Calculated results with some random noise added

approximate HSE06 run on 4H-SiC, complex of Be at a Si site and an extra, interstitial H atom finished: transition level above valence band (0/-1) = 0.47 eV
approximate HSE06 run on o-HfO2 (Pca21), complex of Al at a Hf site and interstitial H finished: transition level above valence band (0/-2) = 4.6 eV
approximate HSE06 run on α-Al2O3 (R-3c), Si at a site normally held by Al directly beside Mg at a site normally held by Al finished: 0/-2 ionization level above the VBM = 7.53 eV
approximate HSE06 run on rhombohedral LaAlO3, Ca on La's site next to Mg on Al's site finished: transition level for 0/-2 relative to the VBM = 0.64 eV
approximate HSE06 run on HfZrO4 (Pc), scandium in place of one hafnium atom next to substitutional scandium on the hafnium sublattice, an ordered alloy (remark: the host may rearrange around Sc_Hf–Sc_Hf(+1)) finished: transition level above valence band (+1/0) = 0.38 eV
approximate HSE06 run on zinc-blende InP, O_P-V_In pair (remark: O_P–v_In can rearrange into a lower defect) finished: ε(-1/-2) − E_V = 0.33 eV
approximate HSE06 run on beta-Si3N4 (P63/m), V_Si defect and one O atom in an interstitial position on neighbouring sites (remark: v_Si–O_i(-4) may not be converged; the host may rearrange around v_Si–O_i(-5); v_Si–O_i(-5) may not be converged; v_Si–O_i can rearrange into a lower defect) finished: transition level above valence band (-4/-5) = 4.26 eV
approximate HSE06 run on rutile SnO2, zinc atom occupying a tin site paired with a missing oxygen atom finished: ε(+2/+1) referenced to the valence band edge = 0.46 eV